Surrogate-model predictions

At the ML-HSE level, the N-Se pair (N_O–Se_O) in B4 ZnO shows a pairing energy (N_O••• + Se_O× -> (N_O-Se_O)•••, positive means attraction) of 0.65 eV.

At the estimated HSE level, the C-Cu pair (C_i–Cu_i) in 4H-SiC shows a pairing energy (C_i× + Cu_i• -> (C_i-Cu_i)•, positive means attraction) of 1.04 eV.

According to estimated HSE, the W-W pair (W_Ga–W_Ga) in monoclinic Ga2O3 has a pairing energy (W_Ga× + W_Ga• -> (W_Ga-W_Ga)•, positive means attraction) of 0.2 eV.

According to ML-predicted HSE, the Ag-Fe pair (Ag_Al–Fe_Al) in wurtzite AlN in P63mc has a pairing energy (Ag_Al′′ + Fe_Al× -> (Ag_Al-Fe_Al)′′, positive means attraction) of 0.22 eV.

According to ML-predicted HSE, the Te-H pair (Te_O–H_i) in ferroelectric orthorhombic HfO2 has a pairing energy (Te_O× + H_i• -> (Te_O-H_i)•, positive means attraction) of 0.36 eV.

At the ML-HSE level, a complex of a C-on-Ga substitution and vanadium at an interstitial site in hexagonal GaN shows a pairing energy (neutral defects, positive means attraction) of 2.49 eV.

According to ML-HSE, the Ca-Sc pair (Ca_Ga–Sc_Ga) in zinc-blende GaAs has a pairing energy (EF at the CBM, positive means attraction) of -0.03 eV.

At the ML-estimated HSE level, Mg on Ga's site next to Sr on Ga's site in zinc-blende GaP in F-43m shows a pairing energy (neutral defects, positive means attraction) of 0.53 eV.